crystal; symmetry; case; functional; remark; ionization potential [eV]
ScCuZnAs2; P3m1; (11-20) surface, from the bulk band edges; ML-HSE06 hybrid DFT; -; 4.27
BiMgScSe4; Imma; (011) surface, from the bulk band edges; ML-r2SCAN+rVV10; -; 4.89
(10-14) Cs₃SiSn₄H₅Pd surface; R32, #155; from the bulk band edges; ML-HSE06 hybrid DFT; -; 3.64
Ta9SbO25; I-4; (112) surface, from the bulk band edges; ML-r2SCAN meta-GGA; -; 8.08
BaDy2PdO5; P4/mbm; (211) surface, from the bulk band edges; ML-HSE06 hybrid DFT; 4f levels left out; 5.45
(1 1 1) CaGeF₆ surface; P23, #195; from the bulk band edges; ML-HSE06 hybrid DFT; -; 11.69
(0 0 1) Ba₂Mn₃(HPO₄)₂(PO₄)₂ surface; P2₁/c, #14; from the bulk band edges; ML-HSE06 hybrid DFT; -; 6.22
TlPbF3; Pnma; (110) surface, from the bulk band edges; ML-HSE06 hybrid DFT; -; 6.38
(1 0 0) Ba₃Al₆O₁₁F₂ surface; P2₁, #4; from the bulk band edges; ML-r2SCAN meta-GGA; -; 5.79
(0 0 1) Ba₂In₆Ga₃P₁₃ surface; I-4m2, #119; from the bulk band edges; ML-HSE06 hybrid DFT; -; 4.02
Y(MoO₄)(OH); P1, #1; (1 0 0)-oriented surface, from the bulk band edges; ML-r2SCAN meta-GGA; -; 7.68
LaMn3AlN4; I41/a; (110) surface, from the bulk band edges; ML-r2SCAN meta-GGA; -; 2.72
Sr2HfTe2S2; I4/mmm; (001) surface, from the bulk band edges; ML-HSE06 hybrid DFT; -; 5.38
(3 1 -1) RhSi₁₅C₁₆ surface; Cm, #8; from the bulk band edges; ML-HSE06 hybrid DFT; -; 5.68
(2 2 -1) PtSi₁₅C₁₆ surface; Cm, #8; from the bulk band edges; ML-r2SCAN meta-GGA; -; 5.36
(1 1 -1) BaMnF₆ surface; C2/m, #12; from the bulk band edges; ML-r2SCAN+U; -; 9.26